Calculated results with some random noise added

When a pair made of Cl incorporated on the O sublattice and a native O interstitial in monoclinic ZrO<sub>2</sub> (#14) is calculated with approximate HSE06 (remark: Cl_O–O_i(+5) has rearranged away from the named sites; the host may rearrange around Cl_O–O_i(+5); Cl_O–O_i(+5) may not be converged; the host may rearrange around Cl_O(+3)), the binding energy of the complex (energy released on pairing) for Cl<sub>O</sub><sup>3+</sup> + O<sub>i</sub><sup>2+</sup> ⇌ (Cl<sub>O</sub>-O<sub>i</sub>)<sup>5+</sup> is -0.05 eV.
When a pair made of B incorporated on the Al sublattice and Y incorporated on the Al sublattice in wurtzite AlN is calculated with approximate HSE06, the binding energy of the complex (energy released on pairing) for n-type limit, E<sub>F</sub> = E<sub>c</sub> is 0.78 eV.
We ran approximate HSE06 on a pair made of La incorporated on the Hf sublattice and an O vacancy defect in HfSiO<sub>4</sub> (#141) and found that its binding energy of the complex (energy released on pairing) for La<sub>Hf</sub><sup>-</sup> + Vac<sub>O</sub><sup>2-</sup> ⇌ (La<sub>Hf</sub>-Vac<sub>O</sub>)<sup>3-</sup> is -0.45 eV.
We ran approximate HSE06 on Ta on Mo's site next to interstitial H in 2H-MoS2 (P63/mmc) and found that its binding energy of the complex (energy released on pairing) for neutral defects is 1.22 eV.
We ran approximate HSE06 on Hf on Al's site next to N on O's site in α-Al2O3 (R-3c) and found that its binding energy of the complex (energy released on pairing) for neutral defects is 4.81 eV.
We ran approximate HSE06 on a pair made of F incorporated on the O sublattice and Mg incorporated on the Sc sublattice in bixbyite Sc<sub>2</sub>O<sub>3</sub> and found that its binding energy of the complex (energy released on pairing) for F<sub>O</sub><sup>+</sup> + Mg<sub>Sc</sub><sup>-</sup> ⇌ (F<sub>O</sub>-Mg<sub>Sc</sub>)<sup>0</sup> is 0.44 eV.
We ran approximate HSE06 on a pair made of Mg incorporated on the Al sublattice and a La vacancy defect in rhombohedral perovskite LaAlO<sub>3</sub> and found that its binding energy of the complex (energy released on pairing) for E<sub>F</sub> = E<sub>v</sub> + E<sub>g</sub>/2 is -0.56 eV.
We ran approximate HSE06 on a pair made of S incorporated on the O sublattice and Sr incorporated on the Hf sublattice in m-HfO<sub>2</sub> (remark: the host may rearrange around Sr_Hf(0)) and found that its binding energy of the complex (energy released on pairing) for neutral defects is 3.48 eV.
When N on O's site in HfZrO4 (Pc) (an ordered alloy) is calculated with approximate HSE06, the (+/2+) charge transition level above the VBM is 2.03 eV.
We ran approximate HSE06 on a pair made of substitutional Sb and an interstitial H atom in diamond-cubic Ge (#227) and found that its binding energy of the complex (energy released on pairing) for neutral defects is 1.65 eV.
We ran approximate HSE06 on a pair made of Hf incorporated on the La sublattice and Zr incorporated on the La sublattice in hexagonal La<sub>2</sub>O<sub>3</sub> (remark: a level of Hf_La–Zr_La(-1) may be missing) and found that its (−/0) charge transition level above the VBM is 4.88 eV.
When C on O's site next to Zr on Si's site in alpha-quartz SiO2 (P3221) is calculated with approximate HSE06 (remark: C_O–Zr_Si(+4) has rearranged away from the named sites; C_O–Zr_Si(+4) may not be converged; C_O–Zr_Si(+3) has rearranged away from the named sites; C_O–Zr_Si(+3) may not be converged; the host may rearrange around C_O–Zr_Si(+4); a lower state of C_O–Zr_Si(+4) may be missing), the (3+/4+) charge transition level above the VBM is 0.13 eV.